Machine-learning estimates, not calculations

ML-estimated r2SCAN+rVV10 run on Cu3NbS4 (110)/CaTiO3 (001) finished: separation work = 0.93 J m-2
ML-estimated r2SCAN+rVV10 run on Pbcn FeAl3Si2(001) on Fm-3m ZrC(100) finished: separation work = 2.39 J m-2
ML-estimated r2SCAN+rVV10 run on PtGe2 (010)/Al (111) finished: separation work = 1.93 J m-2
ML-estimated r2SCAN+rVV10 run on TaO2 (100)/NiSb (10-10) finished: separation work = 0.81 J m-2
ML-estimated r2SCAN+rVV10 run on Ru2Si (001)/NbRh3 (100) finished: separation work = 4.63 J m-2
ML-estimated r2SCAN+rVV10 run on NaInSe2 (01-12)/Li2CeP2 (0001) finished: separation work = 0.38 J m-2
ML-estimated r2SCAN+rVV10 run on Co2AlSi2 (0001)/cubic ZnS (111)A (remark: this method failed a lab check: work of separation) finished: separation work = 1.17 J m-2
ML-estimated r2SCAN+rVV10 run on NbGe2 (0001)/SrMg2As2 (0001) (remark: this method failed a lab check: work of separation) finished: separation work = 1.22 J m-2
ML-estimated r2SCAN+rVV10 run on P63/mmc Ta2AlC(0001) on 6H SiC(0001)A (remark: this method failed a lab check: work of separation) finished: separation work = 5.24 J m-2
ML-estimated r2SCAN+rVV10 run on Mg (0001)/Bi2Se3 (0001) (remark: this method failed a lab check: work of separation) finished: separation work = 0.63 J m-2
ML-estimated r2SCAN+rVV10 run on PrHg (100)/Ru (10-10) finished: separation work = 4.01 J m-2
ML-estimated r2SCAN+rVV10 run on TiB2 (0001)/Cu (111) finished: separation work = 4.34 J m-2
ML-estimated r2SCAN+rVV10 run on HoTl (110)/ZrH2 (101) finished: separation work = 1.81 J m-2
ML-estimated r2SCAN+rVV10 run on La2Zr2O7 (110)/InNbO4 (110) finished: separation work = 1.6 J m-2
ML-estimated r2SCAN+rVV10 run on Nb21S8 (100)/MoP (10-11) finished: separation work = 3.78 J m-2
ML-estimated r2SCAN+rVV10 run on Sc2C (10-10)/Pt (111) finished: separation work = 4.06 J m-2